Q: What does ML-r2SCAN, quasi-harmonic to first order give for cubic NiAs in Fm3̄m, cubic?
A: The direction-averaged linear expansion coefficient αL(300 K) computed with the r2SCAN functional is 10.6 ×10⁻⁶ K⁻¹.

Task: estimate the ML-r2SCAN, quasi-harmonic to first order result for orthorhombic SrNd₂O₄ in Pnma, orthorhombic.
Answer: direction-averaged linear expansion coefficient αL(300 K) computed with the r2SCAN functional 12.3 ×10⁻⁶ K⁻¹

Q: What does ML-r2SCAN+rVV10, quasi-harmonic to first order give for orthorhombic Cd₂GeSiAs₄ in P2₁2₁2, orthorhombic?
A: The direction-averaged linear expansion coefficient αL(300 K) computed with the r2SCAN functional is 5.9 ×10⁻⁶ K⁻¹.

Q: What does ML-r2SCAN, quasi-harmonic to first order give for monoclinic Sr₂Nd₂O₅ in P2₁/m, monoclinic?
A: The direction-averaged linear expansion coefficient αL(300 K) computed with the r2SCAN functional is 10.5 ×10⁻⁶ K⁻¹.

Q: What does ML-r2SCAN+rVV10, quasi-harmonic to first order give for monoclinic C₁₄H₁₀Br₂CuN₄ in P2₁/c, monoclinic?
A: The direction-averaged linear expansion coefficient αL(300 K) computed with the r2SCAN functional is 20.0 ×10⁻⁶ K⁻¹.

Q: What does ML-DFT-r2SCAN give for tetragonal CsBO₂ in P4₁2₁2, tetragonal?
A: The mean linear CTE at 300 K is 21.0 ×10⁻⁶ K⁻¹.

Q: What does ML-DFT-r2SCAN give for tetragonal Co₃IrPt₂ in P4/mmm, tetragonal?
A: The mean linear CTE at 300 K is 10.2 ×10⁻⁶ K⁻¹.

Q: What does ML-r2SCAN, quasi-harmonic to first order give for tetragonal YFe₄Ge₂ in P4₂/mnm, tetragonal?
A: The direction-averaged linear expansion coefficient αL(300 K) computed with the r2SCAN functional is 12.0 ×10⁻⁶ K⁻¹.

Q: What does ML-DFT-r2SCAN give for tetragonal Zr₆BeAl₃C₈ in P4̄m2, tetragonal?
A: The mean linear CTE at 300 K is 6.1 ×10⁻⁶ K⁻¹.

Task: estimate the ML-DFT-r2SCAN result for hexagonal Rh₆Sn₅B₂ in P6̄2m, hexagonal.
Answer: mean linear CTE at 300 K 10.0 ×10⁻⁶ K⁻¹

Q: What does ML-r2SCAN+rVV10, quasi-harmonic to first order give for trigonal CuSbS₂ in P3m1, trigonal?
A: The direction-averaged linear expansion coefficient αL(300 K) computed with the r2SCAN functional is 14.2 ×10⁻⁶ K⁻¹.

Task: estimate the ML-r2SCAN, quasi-harmonic to first order result for rhombohedral Hf₄ZnN₂ in R3̄m, rhombohedral.
Answer: direction-averaged linear expansion coefficient αL(300 K) computed with the r2SCAN functional 7.4 ×10⁻⁶ K⁻¹